Crystal & Functional & Remark & Result \\
\hline
Ba (110) on MoO$_{2}$ (010) (tugarinovite structure) & ML-r2SCAN+rVV10 & this method failed a lab check & interface separation energy 2.08 J/m2 \\
interface of In$_{0.625}$Ga$_{0.375}$As$_{0.5}$P$_{0.5}$ with In$_{x}$Ga$_{1-x}$As (x = 0.9375) (substrate: InP(001)) & ML-HSE06 + SOC & this method failed a lab check & hole barrier from In$_{0.625}$Ga$_{0.375}$As$_{0.5}$P$_{0.5}$ into In$_{0.9375}$Ga$_{0.0625}$As -0.29 eV \\
Sr (111) on Mo$_{2}$B (101) (CuAl2 structure) & ML-r2SCAN+rVV10 & this method failed a lab check & interface separation energy 2.19 J/m2 \\
Ti (0001) on TiO2-terminated BaTiO$_{3}$ (001) (cubic perovskite structure) & ML-r2SCAN+rVV10 with HSE06 band edges & - & n-SBH -0.11 eV \\